Learned estimates of DFT results for possibly hypothetical materials.

| Formula | Method | Remark | Electron barrier from the first layer into the second [eV] |
|---|---|---|---|
| InxGa1−xAs (x = 0.625)–GaSb heterointerface on ZnTe(001) | ML-HSE06+SOC | this method failed a lab check | 0.90 |